ML-r2SCAN+rVV10 predicts that melt-quenched amorphous Nb–Si–Ta–O (20.5 at.% Nb, 5.3 at.% Si, 3.5 at.% Ta and 70.7 at.% O) (remark: a learned potential made the glass) has a ρ of 4.16 g/cm³. ML-r2SCAN+rVV10 gives melt-quenched amorphous SnGeTe (atomic ratio Sn:Ge:Te = 7:19:74) (remark: a learned potential made the glass) a ρ of 5.59 g/cm³. ML-r2SCAN+rVV10 predicts that melt-quenched amorphous Ga–In–Zr–O (24.4 at.% Ga, 8.1 at.% In, 6.2 at.% Zr and 61.2 at.% O) (remark: a learned potential made the glass) has a ρ of 5.63 g/cm³. ML-r2SCAN+rVV10 gives amorphous Si74Al26 oxynitride with 50% N (remark: a learned potential made the glass) a ρ of 2.86 g/cm³. ML-DFT-r2SCAN gives a-NiCoZr (atomic ratio Ni:Co:Zr = 59:25:16) (remark: a learned potential made the glass) a ρ of 8.55 g/cm³. ML-r2SCAN+rVV10 predicts that amorphous W40Fe25P24Ge11 oxide (remark: a learned potential made the glass) has a ρ of 4.50 g/cm³. ML-r2SCAN+rVV10 gives melt-quenched amorphous Ta–Zr–Ti–O (16.2 at.% Ta, 11.9 at.% Zr, 2.5 at.% Ti and 69.4 at.% O) (remark: a learned potential made the glass) a ρ of 6.71 g/cm³. ML-r2SCAN+rVV10 predicts that amorphous B38Ge37Hf25 oxide (remark: a learned potential made the glass) has a ρ of 4.63 g/cm³. ML-r2SCAN+rVV10 predicts that melt-quenched amorphous In–Mg–Ga–O (20.1 at.% In, 18.8 at.% Mg, 4.8 at.% Ga and 56.2 at.% O) (remark: a learned potential made the glass) has a ρ of 5.37 g/cm³. ML-r2SCAN+rVV10 predicts that amorphous Ga87B13 oxynitride with 51% N (remark: a learned potential made the glass) has a ρ of 4.95 g/cm³. ML-r2SCAN+rVV10 predicts that amorphous Ga45Si19In36 (remark: a learned potential made the glass) has a ρ of 5.88 g/cm³. ML-r2SCAN+rVV10 gives melt-quenched amorphous B–Hf–Nb–O (18.7 at.% B, 9.2 at.% Hf, 7.4 at.% Nb and 64.8 at.% O) (remark: a learned potential made the glass) a ρ of 4.62 g/cm³. ML-r2SCAN+rVV10 gives a-GaSi (atomic ratio Ga:Si = 64:36) (remark: a learned potential made the glass) a ρ of 4.87 g/cm³. ML-r2SCAN+rVV10 gives melt-quenched amorphous SbTe (atomic ratio Sb:Te = 69:31) (remark: a learned potential made the glass) a ρ of 6.09 g/cm³. ML-r2SCAN+rVV10 predicts that melt-quenched amorphous GeSbS (atomic ratio Ge:Sb:S = 15:33:52) (remark: a learned potential made the glass) has a ρ of 4.04 g/cm³. ML-DFT-r2SCAN gives a-LaZrSi (atomic ratio La:Zr:Si = 47:20:33) (remark: a learned potential made the glass) a ρ of 5.72 g/cm³. ML-r2SCAN+rVV10 gives amorphous Si83Al11Ba6 oxynitride with 7% N (remark: a learned potential made the glass) a ρ of 2.57 g/cm³. ML-DFT-r2SCAN gives a-YGe (atomic ratio Y:Ge = 81:19) (remark: a learned potential made the glass) a ρ of 4.80 g/cm³. ML-DFT-r2SCAN gives a-FeHfB (atomic ratio Fe:Hf:B = 77:14:9) (remark: a learned potential made the glass) a ρ of 9.09 g/cm³. ML-r2SCAN+rVV10 predicts that melt-quenched amorphous Zr–Si–Ti–O (17 at.% Zr, 8.7 at.% Si, 7.7 at.% Ti and 66.7 at.% O) (remark: a learned potential made the glass) has a ρ of 4.27 g/cm³. ML-r2SCAN+rVV10 predicts that melt-quenched amorphous GeSbTeSe (atomic ratio Ge:Sb:Te:Se = 9:31:10:50) (remark: a learned potential made the glass) has a ρ of 5.09 g/cm³. ML-DFT-r2SCAN predicts that amorphous P47Ti25Ge17B11 (remark: a learned potential made the glass) has a ρ of 4.20 g/cm³. ML-r2SCAN+rVV10 predicts that melt-quenched amorphous La–Al–Hf–O–N (21.1 at.% La, 14.6 at.% Al, 7.3 at.% Hf, 34.1 at.% O and 22.8 at.% N) (remark: a learned potential made the glass) has a ρ of 6.04 g/cm³. ML-r2SCAN+rVV10 gives melt-quenched amorphous In–Ga–Bi–O (16.8 at.% In, 12 at.% Ga, 11.2 at.% Bi and 60 at.% O) (remark: a learned potential made the glass) a ρ of 6.97 g/cm³. ML-r2SCAN+rVV10 gives amorphous Bi61Al30B9 oxide (remark: a learned potential made the glass) a ρ of 6.97 g/cm³. ML-r2SCAN+rVV10 gives melt-quenched amorphous SnGeSe (atomic ratio Sn:Ge:Se = 6:30:64) (remark: a learned potential made the glass) a ρ of 4.39 g/cm³. ML-r2SCAN+rVV10 gives melt-quenched amorphous Sn–Ge–Ga–Zn–O (15 at.% Sn, 12.5 at.% Ge, 5.6 at.% Ga, 1.7 at.% Zn and 65.2 at.% O) (remark: a learned potential made the glass) a ρ of 5.54 g/cm³. ML-r2SCAN+rVV10 predicts that melt-quenched amorphous Hf–Si–Sr–O (17.4 at.% Hf, 11.7 at.% Si, 6.4 at.% Sr and 64.5 at.% O) (remark: a learned potential made the glass) has a ρ of 6.09 g/cm³. ML-r2SCAN+rVV10 gives melt-quenched amorphous SnInTe (atomic ratio Sn:In:Te = 40:12:48) (remark: a learned potential made the glass) a ρ of 5.93 g/cm³. ML-r2SCAN+rVV10 predicts that melt-quenched amorphous Ge–Si–B–O (14.7 at.% Ge, 14.7 at.% Si, 4.8 at.% B and 65.9 at.% O) (remark: a learned potential made the glass) has a ρ of 2.82 g/cm³. ML-DFT-r2SCAN predicts that amorphous Hf64Zr24Ni12 (remark: a learned potential made the glass) has a ρ of 11.62 g/cm³. ML-r2SCAN+rVV10 gives melt-quenched amorphous CaS (atomic ratio Ca:S = 17:83) (remark: a learned potential made the glass) a ρ of 2.30 g/cm³.